Estimates, from a fitted model

Table. ML-estimated bandgap [eV].
K2RbSnF5: 5.20
Cd3.99Co0.01P2I3: 2.17
LiCeTe2: 1.58
AuBaSCl: 2.78
Na3Ge7B3N4O14: 4.64
Hg0.7Cd0.3S: 1.23
Rb2KInBr6: 3.38
Li2SnTe0.9S0.1O6: 4.11
Tl2NdYbI2O9: 2.87
K2Ag0.8Cu0.2SnS4: 2.14
SrLiBSe0.01S2.99 (Pnma): 3.52
YCdAsS: 1.66
Co2Bi3Se5S18: 1.23
BiFe7K4Sb3: 0.45
Tl0.1Ga4Cu1.9Te7: 1.13
BiTlOS: 1.05
Ag2ZnGe2S6: 2.50
Cd0.8Cu0.2S: 1.85
Ag0.2Tl0.8O: 1.36
FeAlTeO6: 2.66
Cd4Ge0.2Sn0.8S6Co0.005: 2.27
MnC2O2N2 (C2/m): 4.69
YbKO2 (R-3m): 4.44
Mg4NaP3: 1.98